Machine-learning estimates, not calculations

ML-predicted r2SCAN+rVV10 run on Fm-3m PtIn2(110)/Fm-3m Rh(100) stack finished: work of separation W_sep = 3.3 J m-2
ML-predicted r2SCAN+rVV10 run on Mg(0001)/ilmenite-structured ZnTiO3(10−14) interface (remark: this method failed a lab check: a work of adhesion's change between two substrates) finished: work of separation W_sep = 1.2 J m-2